- Cu4GeAs8 (I41/a, no. 88): ML-DFT-r2SCAN (remark: without LO-TO splitting) highest Γ-point phonon frequency 272 1/cm
- P4/nmm PrOBr(001) on Cmc21 Mg2PN3(100): ML-r2SCAN+rVV10 with HSE06 band edges (remark: 4f levels left out) valence-band offset (PrOBr minus Mg2PN3) -3.41 eV
- Sr2SbBr (R-3m, no. 166): ML-r2SCAN+rVV10 average electron effective mass 0.39 m_e
- CaBi2O4 (R-3m): ML-r2SCAN, quasi-harmonic to first order r2SCAN-calculated average linear thermal expansivity at T = 300 K 11.0 10⁻⁶/K
- NaMgP (F-43m), neutral P vacancy, P-rich: ML-DFT-r2SCAN formation energy E_f 4.08 eV
- interface of SiGe (62.5% Ge) with SiGe (65.625% Ge) grown on Si(001): ML-HSE06 + SOC (remark: this method failed a lab check) conduction-band offset (Si0.34375Ge0.65625 minus Si0.375Ge0.625) 0.02 eV
- CsTbCdSe3 (cesium terbium cadmium selenide) (P3m1, no. 156): ML-r2SCAN+rVV10 lattice contribution to the thermal conductivity at 300 K (directional average, single isotope per element, r2SCAN + BTE) 1.52 W/m·K
- Pt3Ge (101) on top of Bi2Se3 (0001), fit 2: ML-r2SCAN+rVV10 with HSE06 band edges (remark: this method failed a lab check) n-SBH -0.68 eV
- LuNbO4 (lutetium niobate) (C2/c, no. 15), H interstitial (H_i): ML-DFT-HSE06 (remark: further charges may be stable) (+/0) charge transition level above the VBM 4.00 eV
- TiSi2O6 (Ibam), (010) surface: ML-DFT-r2SCAN ionisation energy 8.28 eV
- AlSi3H17C2N6Cl4 (P21, no. 4): ML-r2SCAN+rVV10 average electron effective mass 0.66 m_e
- amorphous Ge37As11Se35Te17: an ML model of a learned potential mass density 4.72 g/cm3
- interface of In0.25Ga0.75As0.75Sb0.25 with In0.4375Ga0.5625As0.8125P0.1875 grown on GaP(001): ML-HSE06 + SOC (remark: this method failed a lab check) valence-band offset (In0.25Ga0.75As0.75Sb0.25 minus In0.4375Ga0.5625As0.8125P0.1875) 0.46 eV
- a-(B2O3)0.195(HfO2)0.376(Al2O3)0.148(SrO)0.282: ML-DFT-r2SCAN (remark: a learned potential made the glass) zero-frequency dielectric constant 10.6
- Ba-Ir-Zn compound BaIr2Zn (Pmmn, no. 59): ML-DFT-r2SCAN heat of formation -0.34 eV per atom
- Mn2SiSe4 (Pnma, no. 62): ML-r2SCAN and PBEsol+U static dielectric constant 13.4